According to ML-r2SCAN, the interface between Sn and Cd2SeTe(001) has an interfacial energy of 0.33 J m-2. According to ML-r2SCAN, glassy W0.57B0.17Si0.15Ti0.11 (remark: a learned potential made the glass; the modulus is about 15% above a fully relaxed glass's) has a modulus of elasticity in tension of 242 GPa.